A fitted model's guesses for real and hypothetical materials.

According to ML-r2SCAN+rVV10 with HSE06 band edges, an As dopant on a Se site (As_Se) in MoSeS (P6_3mc, hexagonal) (remark: further charges may be stable) has a trap level E_t − E_v (0/-) of 0.05 eV.